Estimates, from a fitted model

For each compound: ML-estimated formation enthalpy [eV/atom]; ML-estimated shear modulus [gigapascals]; ML-estimated melting point [K]
CaCd2 | -0.32, 22.3, 972
MgZrCd3Mo3S15 | -0.79, 14.8, 1186
Rb4TiO4 | -2.26, 11.8, 1098
MgCrF5 | -3.32, 49.2, 1452
Ni0.8Mg0.2HF | -1.43, 32.3, 827
CdSb2(H4O3)6 | -1.12, 14.5, 587
ScBr3 | -1.99, 10.0, 1009
Ga(HO)3 | -1.48, 38.0, 780
InMn | -0.02, 38.9, 1173
BPbW | 0.02, 70, 1642
KPt2F9 | -1.75, 11.8, 638
Ga3PbF13 | -2.65, 32.0, 868
Mn4Zn2Ge3O12 | -2.03, 54, 1595
tetragonal Ta3Pd2 (P4/mbm, tetragonal) | -0.29, 69, 2081
InS3 | -0.52, 16.0, 908
Ga5CoO9 | -2.11, 82, 1904